Surrogate-model predictions for materials that may not exist:

When the neutral point defect V(Ge) in Al2GeO5 (space group P-1, #2) (germanium-rich environment) is calculated with ML-DFT-r2SCAN, the E_f is 10.5 eV.
When the neutral point defect V(N) in Co2Hf2NbN5 (space group P-3m1, #164) (nitrogen-rich environment) is calculated with ML-DFT-r2SCAN, the E_f is 1.7 eV.